Properties predicted by machine learning (not calculations):

ML-r²SCAN with HSE06 band edges run on Ba7I2F12 [Pnnm], Ba vacancy, in the growth that favours it most (remark: further charges may be stable) finished: E_form (E_F at midgap) = -0.68 eV
ML-HSE06 + spin-orbit coupling run on junction between AlₓGa₁₋ₓSb (x = 0.375) and GaSb (substrate: InAs(001)) (remark: this method failed a lab check) finished: VBO (Al₀.₃₇₅Ga₀.₆₂₅Sb − GaSb) = -0.16 eV
ML-r²SCAN run on a-Ge₀.₄₅Sb₀.₂₁Se₀.₁₆S₀.₁₈ (remark: a learned potential made the glass) finished: static relative permittivity = 23.9
ML-r²SCAN run on Zr₃Er₂Ge₄ [P6₃/mcm], (101̄1) face finished: work function = 3.51 eV
ML-r²SCAN run on NbCrN/AlGaSb₂(001) Schottky contact finished: interface energy = 0.45 J/m²
ML-r²SCAN run on a-Si₀.₆₉Hf₀.₂₂Ti₀.₀₉O₂ (remark: a learned potential made the glass) finished: static relative permittivity = 6.35
ML-r²SCAN+rVV10 run on BiCrTe₃ [Pnma] finished: effective hole mass = 0.66 m_0
ML-HSE run on Li₂Y₃CsTe₆ [C2/m] finished: predicted E_g = 1.70 eV
ML-r²SCAN+rVV10 run on a-In₀.₆₉Sn₀.₂₂Zn₀.₀₉Ox (remark: a learned potential made the glass) finished: tensile modulus = 112 GPa
ML-r²SCAN+rVV10 with HSE06 band edges run on CdYKSeS₂ [R3m], point defect V(Cd) (remark: further charges may be stable) finished: charge-state transition level (+/0) referenced to the VBM = 0.41 eV
ML-r²SCAN run on Ca₇Cs₃Cl₂F₁₅ [Cmmm] finished: K_0 = 50.5 GPa
ML-r²SCAN with HSE06 band edges run on ordered Sn₀.₅Ge₀.₅ [P6₃mc], point defect Cl(Ge), at the defect's most favorable μ limit (remark: further charges may be stable) finished: E_form (E_F at midgap) = 1.35 eV
ML-r²SCAN run on FrLiF4 [P4/mbm] finished: effective hole mass = 4.3 m_0
ML-r²SCAN run on V₂ScZr [P4/mmm] finished: intraband plasma frequency = 2.58 eV
ML-HSE run on NiTaSe₃ [C2/c] finished: predicted E_g = 0.00 eV
ML-r²SCAN run on Mo3CrTa8 [P4/mmm] finished: K_0 = 219 GPa
ML-r²SCAN run on Nb2TcSi [P42/mmc], (210) surface finished: surface energy = 2.41 J/m²
ML-r²SCAN+rVV10 run on InAgNa₂P₂ [Ibam] finished: K_0 = 46.6 GPa
ML-r²SCAN with HSE06 band edges run on distrontium silicide [Pnma], point defect B(Si) (remark: further charges may be stable) finished: charge-state transition level (+/0) referenced to the VBM = 0.30 eV
ML-HSE06 + spin-orbit coupling run on junction between Zn₀.₁₈₇₅Cd₀.₁₂₅Mg₀.₆₈₇₅Te and In₀.₃₇₅Al₀.₆₂₅As₀.₉₃₇₅P₀.₀₆₂₅ (substrate: In₀.₃₇₅Ga₀.₆₂₅As(001)) (remark: this method failed a lab check) finished: VBO (Zn₀.₁₈₇₅Cd₀.₁₂₅Mg₀.₆₈₇₅Te − In₀.₃₇₅Al₀.₆₂₅As₀.₉₃₇₅P₀.₀₆₂₅) = 0.09 eV
ML-r²SCAN run on SnNi₇CoTi₄ [P6̄m2] finished: intraband plasma frequency = 2.19 eV
ML-r²SCAN run on Pt₁₂Ru₈Ni₃Mn₂O₅ [R3m] finished: predicted E_g = 0.00 eV
ML-r²SCAN+rVV10 run on Sb₂Se₃(100) with a LaTaO₄(100) overlayer (remark: this method failed a lab check) finished: ideal work of separation = 0.39 J/m²
ML-HSE run on calcium hafnate [Pnma], (100) face, from the bulk band edges finished: VBM depth below vacuum = 7.53 eV
ML-r²SCAN run on amorphous boron silicon oxynitride (Si/(B+Si) = 0.37, N/(N+O) = 0.41) (remark: a learned potential made the glass) finished: static relative permittivity = 4.53
ML-r²SCAN+rVV10 with HSE06 band edges run on Re(0001)–monolayer PtSe₂ interface (remark: this method failed a lab check) finished: Schottky barrier to the conduction band = 1.05 eV
ML-r²SCAN run on Mn₂Ta₂N₃ [C2/m] finished: K_0 = 209 GPa
ML-HSE06 + spin-orbit coupling run on junction between InₓGa₁₋ₓP (x = 0.1875) and GaAs₁₋ₓPₓ (x = 0.4375) (substrate: In₀.₅Al₀.₅P(110)) (remark: this method failed a lab check) finished: VBO (In₀.₁₈₇₅Ga₀.₈₁₂₅P − GaAs₀.₅₆₂₅P₀.₄₃₇₅) = -0.25 eV
ML-r²SCAN+rVV10 with HSE06 band edges run on Ia-3 La2O3(110) on C2/m PaOBr3(10-1) finished: VBO (La₂O₃ − PaOBr₃) = 1.14 eV
ML-r²SCAN+rVV10 run on CuAlSe₄ [I4₁22], 300 K finished: isotopically pure lattice thermal conductivity = 2.78 W/m·K
ML-r²SCAN+U run on Cu₂CdRa₃O₆ [C2] finished: K_0 = 86 GPa
ML-r²SCAN, quasi-harmonic to first order run on Al₃Au₂RhZr₃ [P6̄2m] finished: r2SCAN-calculated average linear thermal expansivity at T = 300 K = 9.0 ppm/°C